Surrogate-model predictions

Compound  Method  Work of separation (WoS) [J m-2]
I4/mmm Na4OI2(001) on I41/a CaWO4(001)  ML-r2SCAN+rVV10  0.27